Surrogate-model predictions

I4/mmm Ba2HfS4(001) on P-43m Cu3VSe4(100)
functional: ML-r2SCAN+rVV10
work of separation: 0.77 J/m²

bct In(101) deposited on 1:2 ordered perovskite Ba3MgNb2O9(01-11)
functional: ML-r2SCAN+rVV10
remark: this method failed a lab check: work of separation
work of separation: 0.75 J/m²

tetragonal Ca4Sb2O(001) deposited on orthorhombic LaRhO3(001)
functional: ML-r2SCAN+rVV10
work of separation: 1.44 J/m²

hexagonal MoP(0001) deposited on orthorhombic Cu2GeTe3(121)
functional: ML-r2SCAN+rVV10
work of separation: 3.01 J/m²

monoclinic TaS3(10-1) deposited on cubic BAs(110)
functional: ML-r2SCAN+rVV10
remark: this method failed a lab check: work of separation
work of separation: 0.38 J/m²

tetragonal VNi3(101) deposited on hexagonal LaSeF(10-10)
functional: ML-r2SCAN+rVV10
remark: this method failed a lab check: work of separation
work of separation: 0.86 J/m²

monoclinic MoO2(10-1) deposited on foordite SnNb2O6(100)
functional: ML-r2SCAN+rVV10
remark: this method failed a lab check: work of separation
work of separation: 0.53 J/m²

B32 LiGa(110) deposited on body-centered cubic V(100)
functional: ML-r2SCAN+rVV10
work of separation: 2.47 J/m²

hexagonal Pm(0001) deposited on orthorhombic BaPd(111)
functional: ML-r2SCAN+rVV10
work of separation: 1.76 J/m²

tetragonal Zr2Ni(110) deposited on ζ-Fe2N-type W2C(010)
functional: ML-r2SCAN+rVV10
work of separation: 5.05 J/m²

hexagonal Dy(0001) deposited on Co2Si-type Ni2Ge(100)
functional: ML-r2SCAN+rVV10
work of separation: 3.32 J/m²

half-Heusler NbFeSb(110) deposited on cation-ordered rock-salt Li3NbO4(110)
functional: ML-r2SCAN+rVV10
work of separation: 0.86 J/m²

hexagonal WN(10-10) deposited on orthorhombic GeAsSe(001)
functional: ML-r2SCAN+rVV10
remark: this method failed a lab check: work of separation
work of separation: 0.4 J/m²

cubic Rb2TeCl6(100) deposited on tetragonal K2PdCl4(001)
functional: ML-r2SCAN+rVV10
work of separation: 0.53 J/m²

hexagonal close-packed Os(0001) deposited on cubic PbSe(111)
functional: ML-r2SCAN+rVV10
remark: this method failed a lab check: work of separation
work of separation: 1.22 J/m²

R3m InSe(0001) on I4/mmm Ba2SnO4(001)
functional: ML-r2SCAN+rVV10
work of separation: 0.29 J/m²

β-TeO3(01-12) deposited on orthorhombic AlInN2(010) [wurtzite (10-10)]
functional: ML-r2SCAN+rVV10
work of separation: 2.34 J/m²

cubic LaH2(111) deposited on hexagonal Ta2GaC(0001)
functional: ML-r2SCAN+rVV10
work of separation: 2.43 J/m²

rock-salt NbN(100) deposited on cubic AgBr(100)
functional: ML-r2SCAN+rVV10
remark: this method failed a lab check: work of separation
work of separation: 0.9 J/m²

Fddd Sc2Te3(001) on F-43m ZnSe(110)
functional: ML-r2SCAN+rVV10
work of separation: 0.92 J/m²

fcc Cu(111) deposited on rhombohedral Ni3C(11-23)
functional: ML-r2SCAN+rVV10
work of separation: 3.65 J/m²

bcc Cs(111) deposited on hexagonal Ti(0001)
functional: ML-r2SCAN+rVV10
work of separation: 0.68 J/m²

cubic Pd3Sn(110) deposited on orthorhombic Ca3VN3(001)
functional: ML-r2SCAN+rVV10
remark: this method failed a lab check: work of separation
work of separation: 2.24 J/m²

Imma BaAg2(011) on I4/m Nb21S8(110)
functional: ML-r2SCAN+rVV10
work of separation: 1.86 J/m²

Pm-3m LiTl(100) on P3121 GaAsO4(01-12)
functional: ML-r2SCAN+rVV10
remark: this method failed a lab check: work of separation
work of separation: 2.25 J/m²

trigonal SrMg2As2(0001) deposited on orthorhombic MgB4(100)
functional: ML-r2SCAN+rVV10
work of separation: 1.18 J/m²

cubic Ca(111) deposited on B2 NdZn(111)
functional: ML-r2SCAN+rVV10
work of separation: 1.62 J/m²

rhombohedral Ni3C(01-12) deposited on rhombohedral SnSb2Te4(0001)
functional: ML-r2SCAN+rVV10
remark: this method failed a lab check: work of separation
work of separation: 1.82 J/m²

GdFeO3-type SrRuO3(100) deposited on cubic ZnSe(110)
functional: ML-r2SCAN+rVV10
remark: this method failed a lab check: work of separation
work of separation: 1.23 J/m²

rhombohedral Ti2O3(0001) deposited on rhombohedral ZnGeO3(0001)
functional: ML-r2SCAN+rVV10
remark: this method failed a lab check: work of separation
work of separation: 2.77 J/m²

hexagonal PtSb(10-10) deposited on tetragonal Ba2Nb5O9(001)
functional: ML-r2SCAN+rVV10
work of separation: 1.17 J/m²

stannite-type Cu2CdSnTe4(001) deposited on rhombohedral double perovskite Ba2BiSbO6(01-12)
functional: ML-r2SCAN+rVV10
work of separation: 0.78 J/m²